Estimates from a network trained on simulations for known or invented materials.

crystal	space group	system	theory	remark	result
F-43m BeS(110) covered by Pa-3 PdSb2(100)	-	-	ML-r2SCAN+rVV10 with HSE06 band edges	this method failed a lab check	n-type SBH 1.86 eV
LaMgGa4	P6/mmm	(10-10) surface	ML-r2SCAN	-	workfunction 3.63 eV
tetragonal Ta20Cu3Sn12B4Ir	I4/mmm	(112) surface plane	ML-r2SCAN	-	surface energy per unit area 1.72 J m-2
amorphous Si61Al39 oxynitride with 70% N	-	-	ML-r2SCAN with HSE06's shift	a learned potential made the glass; this method failed a lab check	estimated Tauc gap 4.79 eV
tetragonal Cd2TiO4	P4_322	(001) surface plane, from the bulk band edges	ML-r2SCAN	-	valence band maximum below the vacuum level 5.88 eV
tetragonal SiO2	I-42d	point defect H_{i}	ML-HSE06	further charges may be stable	acceptor level (0/−) above Ev 5.35 eV
hexagonal Ba5Ge12C18	P6_3/mmc	-	ML-r2SCAN	without LO-TO splitting	highest Γ-point phonon frequency 1538 cm^-1
P63mc MoN(10-10) on Aem2 Bi2TeO5(100)	-	-	ML-r2SCAN+rVV10 with HSE06 band edges	this method failed a lab check	n-type SBH 0.65 eV